Surrogate-model predictions for known or invented materials

When monoclinic Ag3BS3 (C2/c, #15) (temperature: 300) is calculated with ML-r2SCAN meta-GGA, the mean lattice thermal conductivity with one isotope of each element at 300 K by the Boltzmann equation in r2SCAN is 0.39 W/(m K).

When the junction between KNb0.5Sb0.5O3 and SrZr0.75Ti0.25O3, coherently strained to (001)-oriented KNbO3 is calculated with an ML model of a dielectric-dependent hybrid+SOC (remark: this method failed a lab check), the hole barrier from the first layer into the second is -0.14 eV.